compound; symmetry; method; phonon-limited resistivity at 300 K [μΩ cm]
ZrFeSi; P4/nmm; ML-DFT (PBEsol); 35.0